Machine-learning estimates, not calculations

Compound, System, Functional, Result
monoclinic ZrO2, complex of boron replacing a zirconium atom and a Si_Zr substitution, ML-estimated HSE06, energy gain upon B_Zr(+2) + Si_Zr(+1) → B_Zr–Si_Zr(+3) 0.76 eV
InGaAs2, "Co atom at an interstitial site [0], ordered zinc-blende", estimated r2SCAN, rate-limiting migration barrier 0.29 eV